These calculated values have been blurred a little, so none is exact

monoclinic hafnium(IV) oxide in P21/c, Mg_Hf-C_O associate by approximate hybrid DFT (HSE06) → charge-state transition level (+1/0) under the CBM 2.32 eV